Machine-learning estimates, not calculations

## Pnma Ni2Ge(001) on R-3m Ti5Al2C3(0001)
ML-estimated r2SCAN+rVV10 results
work of separation: 4.8 J/m²